the CsVF5 (100) surface (C2/c, no. 15) (from the bulk band edges) was studied in ML-DFT-HSE06, where its IP equals 7.58 eV.
Ca3Ho3MnBi2 (P-62m, no. 189) was studied in ML-DFT-r2SCAN (remark: 4f levels left out), where its predicted band gap Eg equals 0.00 eV.
Within ML-r²SCAN+rVV10, NiSb (0001) (P63/mmc) grown on ZnAl2Te4 (100) (I-4) (remark: this method failed a lab check) is found to have a work of separation of 1.47 J/m2.
Within ML-RPBE, the MnPd15AlS2 (001) surface (P1, no. 1) is found to have a RPBE-calculated hydrogen adsorption energy ΔE_H* of -0.30 eV.